Approximate values: calculated results with some random noise added.

The approximate r2SCAN+rVV10 with HSE06 band edges conduction offset (film less substrate) for F-43m BN(100) on P21/c Ca3WO6(001) is about 3.15 eV.
Within the approximate r2SCAN+rVV10 with HSE06 band edges approximation, the conduction offset (film less substrate) for InGaO₃(112̄0) [P6₃/mmc] with an AlInP₂(100) [P4̄m2] [zincblende (110)] overlayer takes the value about 1.76 eV.
In the case of Cmcm InPO4(011) on Fm-3m PbTe(100), the conduction offset (film less substrate) from approximate r2SCAN+rVV10 with HSE06 band edges is about 0.88 eV.
The approximate r2SCAN+rVV10 with HSE06 band edges result for the conduction offset (film less substrate) of Ga₂Te₅(121) [I4/m] with a GeO₂(101) [P4₂/mnm] overlayer is -0.8 eV.
With exchange and correlation described by approximate r2SCAN+rVV10 with HSE06 band edges, the conduction offset (film less substrate) for SiC(110) [F4̄3m] with a MgTi₂O₅(001) [Cmcm] overlayer is about 0.08 eV.
For the conduction offset (film less substrate) for SnSe(010) [Cmcm] with a RuAs₂(101) [Pnnm] overlayer, the approximate r2SCAN+rVV10 with HSE06 band edges value is about -0.1 eV.
Entry for LuNiSb(110) [F4̄3m] with an YF₃(010) [Pnma] overlayer: approximate r2SCAN+rVV10 with HSE06 band edges conduction offset (film less substrate) = about 2.8 eV.
The approximate r2SCAN+rVV10 with HSE06 band edges value of the conduction offset (film less substrate) for Lu₂O₃(110) [Ia3̄] with a HfO₂(110) [Fm3̄m] overlayer is 0.1 eV.
If you need the conduction offset (film less substrate) for P6322 BaAl2O4(0001) on P21/m HfSe3(001), approximate r2SCAN+rVV10 with HSE06 band edges gives 4.00 eV.
For reference, the approximate r2SCAN+rVV10 with HSE06 band edges conduction offset (film less substrate) for LaP(100) [Fm3̄m] with a Cu₂CdSnTe₄(001) [I4̄2m] overlayer is about 0.8 eV.
Next is ZrS₃(001) [P2₁/m] with a Ba₂TiO₄(101̄) [P2₁/c] overlayer, where approximate r2SCAN+rVV10 with HSE06 band edges puts the conduction offset (film less substrate) at 4.37 eV.
In the case of CdSe(101̄0) [P6₃mc] with a MoS₂(0001) [R3m] overlayer, the conduction offset (film less substrate) from approximate r2SCAN+rVV10 with HSE06 band edges is about 0.82 eV.
We report the approximate r2SCAN+rVV10 with HSE06 band edges conduction offset (film less substrate) for SnS₂(0001) [P3̄m1] with a GaSb(100) [F4̄3m] overlayer as about 0.24 eV.
In the case of Ca₄P₂O(001) [I4/mmm] with a Ba₂ZnN₂(001) [I4/mmm] overlayer, the conduction offset (film less substrate) from approximate r2SCAN+rVV10 with HSE06 band edges is about -1.09 eV.
The approximate r2SCAN+rVV10 with HSE06 band edges prediction for the conduction offset (film less substrate) of Bi₂GeO₅(110) [Cmc2₁] with a Ba₂TiSi₂O₈(100) [P4bm] overlayer is about 0.82 eV.
The short answer is that the approximate r2SCAN+rVV10 with HSE06 band edges conduction offset (film less substrate) for F-43m CdTe(100) on P4/nmm CaHI(001) is -0.90 eV.
With the approximate r2SCAN+rVV10 with HSE06 band edges functional, the conduction offset (film less substrate) for Sb₂S₃(100) [Pnma] with a LaRhO₃(100) [Pnma] overlayer works out to about -0.02 eV.
Note that the approximate r2SCAN+rVV10 with HSE06 band edges conduction offset (film less substrate) for AlF₃(0001) [R3̄c] with a MnTe(101̄2) [P6₃/mmc] overlayer is about -2.07 eV.
